# Properties predicted by machine learning for known or invented materials (not calculations)

ZrCoSi in No. 62 was studied in ML-DFT (r2SCAN), where its average sound velocity equals 4.35 km s⁻¹.
K2MoTi2O8 in P1 was studied in ML-DFT (r2SCAN), where its net spin moment equals 0.000 Bohr magnetons per atom.
Within ML-DFT (r2SCAN), a neutral Hf vacancy in La6HfPd12 in R-3 (Hf-rich) is found to have an unrelaxed defect formation energy of 3.17 eV.
Within ML-DFT (r2SCAN), Pd$_2$FeCoSb$_2$ in No. 115 is found to have a C$_{33}$ of 173 GPa.
K$_2$Mn$_2$Te$_3$ in No. 15 was studied in ML-DFT (r2SCAN), where its pressure derivative of the band gap equals -75 meV/GPa.
MgGa$_2$TiO$_6$ in No. 15 was studied in ML-DFT (r2SCAN), where its ρ equals 4.64 g/cm^3.
Within ML-DFT (r2SCAN), CrTi$_3$Te$_6$ in No. 148 is found to have a logarithmic volume derivative of the magnetic moment of 0.81.
Ni$_2$ZrO$_4$ in No. 227 was studied in ML-r2SCAN+U, where its vibrational contribution to the free energy at 50 K equals 63.6 meV atom⁻¹.
Within ML-DFT (r2SCAN), NbIrMnPt in No. 47 is found to have an absorption cross section per unit volume of a small sphere in water from 400 to 700 nm of 7.61 μm²/μm³.
Zr$_2$VMo$_5$N$_3$ in No. 123 was studied in ML-DFT (r2SCAN), where its modulus of elasticity equals 360 GPa.
Y$_6$Al$_2$Sb in No. 71 was studied in ML-DFT (r2SCAN), where its absorption cross section per unit volume of a small sphere in water from 700 to 1350 nm equals 5.86 μm²/μm³.
Within ML-DFT (r2SCAN), Ca$_3$Au$_2$Pt$_7$ in No. 166 is found to have a T$_{lum}$ (film thickness 10 nm) of 24.0 %.